Compound	Space group	Functional	High-frequency dielectric constant
hexagonal Tl6Mn6MgTe3Cl14	P6_3/mmc, hexagonal	ML-DFT-r2SCAN	4.88
orthorhombic scandium molybdate	-	ML-DFT-r2SCAN	3.22
monoclinic RbCrS2O8	C2/m, monoclinic	ML-HSE06, on the structure from r2SCAN+U	2.57
rhombohedral TmAgS2	R-3m, rhombohedral	ML-DFT-HSE06	5.79